Machine-learning estimates for materials that may not exist (not simulated directly).

crystal & method & remark & effective work function of the metal on the dielectric [eV] \\
\hline
Al2O3 covered by crystalline MoWC2, with 7 O/nm² at the interface & ML-r2SCAN meta-GGA & a learned potential made the glass; this method failed a lab check & 4.9 \\